Estimates, from a fitted model

Columns: ML-estimated band gap [eV]; ML-estimated highest phonon frequency [cm⁻¹]; ML-estimated heat of formation [eV/atom]
Ba2Bi2Se5: 0.88 169 -1.20
O6Tb2TiZn: 3.48 699 -3.33
Gd1.85Nd0.15O3: 5.46 599 -3.78
AgCd2Ga0.96Al0.04Te4: 1.23 235 -0.39
Cs3Cd2Br7: 3.98 183 -1.63
Se0.99S0.01: 1.93 275 0.04
HoRbTe4: 0.95 182 -1.05
Cs3SnPSe7: 1.89 413 -0.86
SrSm2Tl2TeS4: 1.83 276 -1.69
BaMnS2: 2.57 338 -1.76
Ag2CdH4(SeO5)2: 3.37 1938 -0.86
ScSnSb3Te6S: 0.53 229 -0.47
K2PdCl1.2Br4.8: 1.61 296 -1.17
Gd2Ti2Se2O5: 1.17 638 -3.07
HfAs2Se6: 1.13 282 -0.56
K2In3Ag0.97Li0.03S6: 2.30 363 -0.93
Ca2CeTaO6: 2.55 744 -3.49
Pb0.2Ba0.8F2: 6.62 333 -3.76
K2Tm2Ag6SnTe9: 0.91 202 -0.67
Cs3Li2Sc3S6O19: 5.58 1077 -2.28
Y3Bi0.96Sb0.04O7: 2.93 714 -3.06
BaBeS2: 3.84 607 -1.80
FeBi2Se4Cl: 0.62 236 -0.48
Ag3SF0.57I0.43: 1.15 337 -0.36
BaLaAgSe3: 2.27 176 -1.80
NdHoBAsO7: 5.22 1155 -3.02
P-42c AuSn5Te8: 0.37 156 -0.23
P-1 ZnGe2O5: 4.33 881 -1.94
GaO7Sn0.9Zn4.1: 3.11 659 -1.90
Ti0.386Y0.579P0.068O1.967: 3.66 864 -3.61
Mg2.99Cd0.01Bi0.4975Sb1.4925Te0.01: 0.44 253 -0.46
Br0.92Cl0.08NZn2: 3.19 607 -0.65